| Formula | Space group | System | Method | Remark | Result |
|---|---|---|---|---|---|
| lithium tantalum niobium oxide (Li2TaNbO6) | #146 | Ti replacing Nb, in the growth environment that most promotes this defect | ML-r2SCAN with HSE06 band edges | further charges may be stable | formation energy (EF = Eg/2) -0.13 eV |
| hafnium copper antimonide (Hf2CuSb3) | #44 | neutral vacant Cu site, μ_Cu at the Cu-rich limit | ML-r²SCAN | - | formation energy 0.51 eV |
| amorphous 75SiO2·25Ta2O5 | - | - | ML-r²SCAN | a learned potential made the glass | ΔE_form -2.92 eV/atom |
| Mg3BeS4 | R3m | - | ML-HSE | - | predicted VBM–CBM gap 4.09 eV |
| La3Sn7/Ge (001) metal-semiconductor junction | - | - | ML-r²SCAN | - | interface energy per unit area 0.20 J/m^2 |
| SnV4S8 | F-43m | - | ML-r²SCAN | - | εs 13.1 |
| Mo (111)/SnO monolayer | - | - | ML-r2SCAN+rVV10 with HSE06 band edges | this method failed a lab check | ΦBn 1.82 eV |
| BaZn7In8P8S8 | P1 | (13-1) surface | ML-r²SCAN | - | specific surface energy 0.58 J/m^2 |
| Ge4Ir3La2P | #115 | - | ML-r²SCAN | - | bare plasma frequency ωpl 3.97 eV |
| amorphous Sb10Si12S74Te4 | - | - | an ML model of a learned potential | - | dens. 2.55 g/cm^3 |
| Ag2CdGeSe3Te | #8 | - | ML-r²SCAN | - | K0 47.3 GPa |
| a-HfO2 covered by crystalline Al3Ti | - | - | ML-r²SCAN | a learned potential made the glass; this method failed a lab check | eWF 3.58 eV |
| strontium calcium oxide (SrCaO2) | #62 | - | ML-r²SCAN | without LO-TO splitting | top zone-centre optical mode 535 1/cm |
| B2FrO6Ta | #31 | - | ML-evGW0 | - | predicted VBM–CBM gap 6.27 eV |
| amorphous Ga21Ge9Se48Te22 | - | - | ML-r2SCAN with HSE06's shift | a learned potential made the glass; this method failed a lab check | predicted optical band gap (Tauc) 1.06 eV |
| amorphous 90.7ZnO·9.3Ga2O3 | - | - | ML-r2SCAN+rVV10 | a learned potential made the glass | dens. 5.42 g/cm^3 |